Surrogate-model predictions

| Compound | Functional | Work of separation W_sep [J/m2] |
|---|---|---|
| cubic ScF3(110) deposited on rock-salt TmN(100) | surrogate r2SCAN+rVV10 | 0.72 |